RhCo8 in I4/mmm, (101) slab by ML-DFT (r2SCAN) -> work function 4.45 eV
amorphous Si52Ti34Ca8Al6 oxide by ML-r2SCAN+rVV10 (remark: a learned potential made the glass) -> Young's modulus 73 GPa
double perovskite TaGaCa2O6 by ML-r2SCAN+U (remark: without LO-TO splitting) -> top optical phonon 825 cm-1
InCuSeO5H in Cmce by ML-DFT (r2SCAN) -> mean electron mass 8.8 m_e
CoMg2Y4La in P-3 by ML-DFT (r2SCAN) -> bulk modulus 40.5 GPa
Zn5Cd2Cu2GeTe10 in Pmm2 by ML-DFT (r2SCAN) -> electronic permittivity by r2SCAN 10.1
Fe–Nb–B glass (45 at.% Fe, 6 at.% Nb and 49 at.% B) by ML-DFT (r2SCAN) (remark: a learned potential made the glass; the modulus is about 15% above a fully relaxed glass's) -> Young's modulus 239 GPa
RbTbS2(10-14)/tetragonal BaTiO3(100) heterointerface by ML-r2SCAN+rVV10 with HSE06 band edges (remark: 4f levels left out) -> valence offset (film less substrate) 1.73 eV